A fitted model's guesses (not calculations)

Q: What does ML-r²SCAN+rVV10 with HSE06 band edges give for 1T'-MoTe2(001) on top of SiC2N4(111) (remark: this method failed a lab check)?
A: The E_c − E_F at the interface is 3.6 eV.

Task: estimate the ML-r²SCAN with hybrid band edges result for GaSb with an amorphous Ta0.7Hf0.3O2.35 overlayer (remark: a learned potential made the glass; this method failed a lab check).
Answer: conduction-edge offset (barrier for electrons) 1.5 eV

Task: estimate the ML-r²SCAN+U result for TaVMoO6 in P-31c.
Answer: formation energy per atom -2.6 eV/atom

Q: What does ML-DFT (r2SCAN) give for Dy5Cu3Ag3Te3S4 in P4/nmm?
A: The compression modulus is 77 GPa.

Task: estimate the ML-r²SCAN+rVV10 with HSE06 band edges result for Pb(111) on TeO2(101) (paratellurite structure).
Answer: E_c − E_F at the interface 1.4 eV

Q: What does ML-hybrid DFT (HSE06) give for K3Ag9P4S16 in P-4m2?
A: The estimated VBM–CBM gap is 2.3 eV.

Task: estimate the ML-DFT (r2SCAN) result for Ba2Pd5In4 in Fmmm.
Answer: bare plasma frequency ω_pl 3.3 eV

Task: estimate the ML-DFT (r2SCAN) result for CaTe5Ga2 in Immm.
Answer: rigidity modulus 13 GPa